Machine-learning estimates, not calculations

At the ML-predicted r²SCAN+rVV10 level, cubic Ca(100) covered by hexagonal AuSn(101̄0) shows an ideal work of separation of 2.22 J m⁻².

According to ML-predicted r²SCAN+rVV10, cubic FeCo(110) covered by monoclinic Ni₃Sn₄(001) has an ideal work of separation of 3.07 J m⁻².